Estimated by a model fitted to DFT

4H-SiC, nearest-neighbor pair of a Sc_Si substitution and substitutional O on the C sublattice | surrogate HSE06 | binding energy at E_F = mid-gap: 2.41 eV
InGaZnO4 in P2/m, Ge_Zn-V_Zn complex, an ordered alloy | ML-estimated HSE06 (remark: shallow levels aren't counted) | +2/+1 thermodynamic level (from VBM): 0.54 eV
diamond (C), nearest-neighbour configuration of one Ga atom in place of a host C atom and interstitial F | surrogate HSE06 (remark: shallow levels aren't counted) | E(-1/-2) − E_VBM: 3.05 eV
zinc-blende ZnSe in F-43m, Mo on the Zn site beside an In_Zn substitution | estimated HSE06 (remark: shallow levels aren't counted) | +3/+2 thermodynamic level (from VBM): 0.29 eV
rhombohedral YOF, +1 state of interstitially diffusing Ru | ML-predicted r2SCAN | migration barrier: 1.98 eV
polar orthorhombic HfO2, As-on-Hf substitution next to C on the O sublattice | ML-estimated HSE06 | complex binding energy, As_Hf(-1) + C_O(-2) → As_Hf–C_O(-3): 0.7 eV
anatase (TiO2), B at a site normally held by Ti in the first coordination shell of a vacancy left by a missing Ti atom | surrogate HSE06 | binding energy with pair and constituents neutral: 0.88 eV
B4 ZnO, complex of the Be_Zn substitutional defect and N occupying one O site at nearest-neighbour separation | ML-estimated HSE06 (remark: shallow levels aren't counted) | +3/0 level, VBM-referenced: 0.78 eV
wurtzite GaN, P substituting for N and an interstitial Fe atom on neighbouring sites | ML-predicted HSE06 (remark: shallow levels aren't counted) | +3/+2 level, VBM-referenced: 0.25 eV
GaAs in F-43m, Ga-site W with an adjacent Ga vacancy, q = 0, zinc-blende | estimated r2SCAN | activation energy for migration: 2.18 eV
2H-MoS2 in P63/mmc, Ge_Mo-O_S complex | surrogate HSE06 | energy released by the reaction Ge_Mo(0) + O_S(0) → Ge_Mo–O_S(0): 0.12 eV
diamond cubic Si, extra, interstitial Cr atom beside Be in place of one Si atom | estimated HSE06 (remark: shallow levels aren't counted) | transition level below conduction band (0/-1): 0.68 eV
HfZrO4 in Pc, Fe_i^+1, ordered ferroelectric | ML-predicted r2SCAN | activation energy for migration: 1.92 eV
zinc-blende GaSb, Li_Ga–V_Ga complex with charge +1 | ML-estimated r2SCAN | diffusion barrier: 1.29 eV
α-quartz SiO2 in P3221, 1NN complex of an interstitial K atom with an extra Cu atom between lattice sites | ML-predicted HSE06 | reaction energy gain for Cu_i(+2) + K_i(+1) → Cu_i–K_i(+3): -1.35 eV
wurtzite AlN, complex of Si substituting for N and the Ta_Al substitutional defect at nearest-neighbour separation | estimated HSE06 (remark: shallow levels aren't counted) | CBM-referenced depth of ε(+1/0): 1.34 eV
monoclinic ZrO2 in P21/c, one P atom in place of a host Zr atom with the Ta-on-Zr substitution as its nearest neighbour | ML-predicted HSE06 (remark: shallow levels aren't counted) | position of the -2/-3 level above the VBM: 4.95 eV
Si3N4 in P63/m, Lu migration by the interstitial mechanism, β-phase, charge +3 | ML-r2SCAN | hopping barrier for long-range diffusion: 0.39 eV
In2O3, P interstitial in charge state +3, bixbyite | ML-HSE06 | migration barrier: 1.67 eV
zinc-blende InP, complex of gallium at a phosphorus site and a copper interstitial | ML-HSE06 (remark: shallow levels aren't counted) | transition level above valence band (+2/+1): 0.21 eV
CaF2, vacancy-mediated Hf_Ca (V_Ca partner) [0], fluorite-type | ML-r2SCAN | migration enthalpy: 2.94 eV
α-Al2O3, nearest-neighbour pair of the Ca_Al substitutional defect and a single P atom replacing Al | estimated HSE06 (remark: shallow levels aren't counted) | +2/+1 thermodynamic level (from VBM): 0.37 eV
bulk 2H-WSe2, substitutional Mg on the W sublattice next to Si replacing a W atom | ML-HSE06 | neutral-state association energy: 0.76 eV
cubic BN, Ti occupying one B site with the Sb_B substitutional defect as its nearest neighbour | estimated HSE06 (remark: shallow levels aren't counted) | transition level for 0/-1 relative to the VBM: 4.82 eV
cubic CeO2, nearest-neighbor pair of Re replacing a Ce atom and Ca on the Ce site | estimated HSE06 (remark: shallow levels aren't counted) | distance of the -2/-3 level below the conduction band: 0.05 eV
Pt in Fm-3m, B migration by the vacancy mechanism, fcc, on Pt's site, paired with a vacancy of Pt | surrogate r2SCAN | diffusion barrier: 0.82 eV
tetragonal SrTiO3, Na on Sr's site next to Si on O's site | ML-estimated HSE06 | binding energy at E_F = the host's own trapped hole's level: 0.87 eV
wurtzite BeO in P63mc, P_O substitution paired with an extra, interstitial H atom | estimated HSE06 (remark: shallow levels aren't counted) | +2/0 thermodynamic level below the CBM: 7.89 eV
hafnon (HfSiO4), Se on the O sublattice as a nearest neighbour of Ta at a site normally held by Hf | estimated HSE06 (remark: shallow levels aren't counted) | transition level above valence band (+1/0): 4.7 eV
alpha-SnO, nearest-neighbour configuration of Mg on the Sn sublattice and the Al-on-Sn substitution | estimated HSE06 | binding energy (positive if they attract) (Al_Sn(+1) + Mg_Sn(0) → Al_Sn–Mg_Sn(+1)): 0.09 eV
beta-Ga2O3, Ag_Ga-Co_i complex | ML-HSE06 (remark: shallow levels aren't counted) | E_C − ε(+3/+2): 4.07 eV
zinc-blende ZnS in F-43m, Na on Zn's site next to interstitial vanadium (V, which isn't a vacancy) | ML-estimated HSE06 (remark: shallow levels aren't counted) | (+/0) defect level above the top of the valence band: 1.85 eV